Approximate values from a learned model for possibly hypothetical materials

According to ML-RPBE, the (1 0 1) surface of B1 Hf2 Ni1 [Pnma] has an adsorption energy of S by RPBE of -3.29 eV. At the ML-RPBE level, the (001) surface of MgGa4In [C2/m] shows an adsorption energy of H by RPBE of 0.43 eV. At the ML-RPBE level, the (0 0 1) surface of Al1 Fe2 Nd1 [Pmma] shows an adsorption energy of N by RPBE of -1.16 eV. At the ML-RPBE level, the (0001) surface of B2 O6 Zn1 Zr1 [R3̄] shows an adsorption energy of Cl by RPBE of 1.41 eV. At the ML model of the study of adsorption in HSE06+D4 (starting from r²SCAN's structures) level, the (0 1 1) surface of As1 Na1 Re1 Te7 W5 [P1] shows an adsorption energy of Cl by HSE06+D4 of -1.02 eV. According to ML-BEEF-vdW, on RPBE's structures, the (0001) surface of Ir3 Y1 [P6₃/mmc] has an adsorption energy of H by BEEF-vdW of -0.64 eV. At the ML-r2SCAN level, the (0 0 1) surface of Ba1 Mg1 Si1 [P4/nmm] shows an adsorption energy of OH by r2SCAN of -1.12 eV. According to an ML model of the study of adsorption in HSE06 (starting from r²SCAN's structures), the (0 1 0) surface of O4 Pd1 Re1 [P1̄] has an adsorption energy of NH3 by HSE06 of -1.22 eV. According to an ML model of the study of adsorption in HSE06 (starting from r²SCAN+rVV10's structures), the (10-1) surface of MgSnN2 [P-1] has an adsorption energy of H by HSE06 of -1.15 eV. According to an ML model of the study of adsorption in HSE06 (starting from r²SCAN's structures), the (11-21) surface of Ru2WO6 [P321] has an adsorption energy of H by HSE06 of -1.24 eV. At the ML-RPBE level, the (1 1 1) surface of In1 Pd12 Zn3 [Im3̄m] shows an adsorption energy of O by RPBE of 1.30 eV. According to ML-RPBE, the (1 2 1) surface of Dy1 Ga1 Rh1 [Pnma] has an adsorption energy of O by RPBE of -1.27 eV. According to ML-RPBE, the (112̄2) surface of Ge1 O6 Sr1 Te1 [P312] has an adsorption energy of S by RPBE of 0.41 eV. According to ML-r2SCAN, the (112̄0) surface of Mg1 Ni4 P2 [R3̄m] has an adsorption energy of S by r2SCAN of -2.06 eV. At the ML-RPBE level, the (0 1 1) surface of Pt3 Se2 [Cmcm] shows an adsorption energy of N by RPBE of 1.54 eV. At the ML-RPBE level, the (2 2 1) surface of B4 Pr1 [P4/mbm] shows an adsorption energy of H by RPBE of -0.94 eV. According to an ML model of the study of adsorption in HSE06+D4 (starting from r²SCAN+rVV10's structures), the (2 0 1̄) surface of C3 N2 Ti8 [C2/m] has an adsorption energy of H by HSE06+D4 of -1.32 eV. At the ML model of the study of adsorption in HSE06 (starting from r²SCAN's structures) level, the (0 0 1) surface of Ni11 Ta3 Te2 [I4/mmm] shows an adsorption energy of S by HSE06 of 1.22 eV. According to an ML model of the study of adsorption in HSE06+D4 (starting from r²SCAN's structures), the (1 0 1̄) surface of N6 Ti1 Zr5 [C2/m] has an adsorption energy of S by HSE06+D4 of -1.75 eV. According to an ML model of the study of adsorption in HSE06+D4 (starting from r²SCAN's structures), the (0001) surface of C3 Fe17 Ho2 [R3̄m] has an adsorption energy of H by HSE06+D4 of -0.96 eV. At the ML model of the study of adsorption in HSE06+D4 (starting from r²SCAN's structures) level, the (110) surface of Hf2CoPd [Fm-3m] shows an adsorption energy of H by HSE06+D4 of -1.05 eV. At the ML-RPBE level, the (1 1 1) surface of Bi1 Ce1 S2 [P4/mmm] shows an adsorption energy of H by RPBE of 0.22 eV. According to ML-RPBE, the (101̄0) surface of C3 Ga2 Ta4 [P6₃/mmc] has an adsorption energy of N by RPBE of -0.96 eV. According to ML-RPBE, the (1 3 0) surface of C14 Ta15 [Cmcm] has an adsorption energy of N by RPBE of -0.87 eV.